formula	functional	density [g/cm³]
amorphous As56Al31Sc13 oxynitride with 12% N	an ML model of a learned potential	3.69
a-SiTaMgTiOx (Si:Ta:Mg:Ti = 58:30:8:4)	an ML model of a learned potential	3.81